# Machine-learning estimates (not first-principles results)

Compound; Theory; Work of adhesion W_adh for rigid separation [J m⁻²]
GeS monolayer contacted by Pt(111); ML-r²SCAN+rVV10; 2.30
MoTe2 monolayer contacted by HfTe2; ML-r²SCAN+rVV10; 0.27
MoSe2 monolayer contacted by WSi2(110); ML-r²SCAN+rVV10; 0.84
SnS2 monolayer contacted by NbC(100); ML-r²SCAN+rVV10; 1.09
Bi2Se3 monolayer contacted by TiC(100); ML-r²SCAN+rVV10; 0.43
monolayer α-In2Se3 (tetrahedral In down) on NbS2; ML-r²SCAN+rVV10; 0.26
GaSe monolayer contacted by TiN(110); ML-r²SCAN+rVV10; 1.57
MoTe2 monolayer contacted by TiS2; ML-r²SCAN+rVV10; 0.32